| compound | symmetry | system | theory | LTC along the c-axis [W/mK] |
|---|---|---|---|---|
| SrAl2SnO6 | Amm2 | calculated at 300 K | ML-DFT-r2SCAN | 5.1 |
| BaLaCuO3 | Cmcm | calculated at 300 K | ML-DFT-r2SCAN | 2.84 |
| KAl(SO4)2 | P-3m1 | calculated at 300 K | ML-DFT-r2SCAN | 1.19 |
| Sm2CuO4 | I4cm | at 300 K | ML-DFT-r2SCAN | 3.8 |
| Ta8CrGa2Cu3O25 | P1 | calculated at 300 K | ML-r2SCAN+U | 2.16 |
| CaSbO2F | P21/m | calculated at 300 K | ML-DFT-r2SCAN | 2.74 |
| Hf2Zr3Au2O13 | R-3c | calculated at 300 K | ML-r2SCAN+U | 3.7 |
| B2SiO5 | Cmcm | calculated at 300 K | ML-DFT-r2SCAN | 27.0 |
| LiMn2InSe4 | I-42m | calculated at 300 K | ML-r2SCAN+rVV10 | 7.4 |
| SrAlH5 | Pna21 | at 300 K | ML-DFT-r2SCAN | 2.86 |
| MgMnIrO6 | P-31c | at 300 K | ML-r2SCAN+U | 7.1 |
| Mg2GaNbO6 | R3 | calculated at 300 K | ML-r2SCAN+U | 6.6 |
| Ag2InAlTe2S2 | C2 | at 300 K | ML-r2SCAN+rVV10 | 0.60 |
| MnZnFe11Mo7O38 | P-31c | calculated at 300 K | ML-r2SCAN+U | 3.28 |
| Sn6TaOF15 | Cc | calculated at 300 K | ML-DFT-r2SCAN | 0.61 |
| AmTaO4 | P-421c | calculated at 300 K | ML-DFT-r2SCAN | 2.83 |